Values estimated by a neural network (not calculations):

[ML-DFT-r2SCAN] GaC₃ in P3̄: cohesive energy = 6.20 eV/atom
[ML-DFT-r2SCAN] Rh₂Mg₃Ni₂ in C2/m: unscreened plasma energy of free electrons = 3.77 eV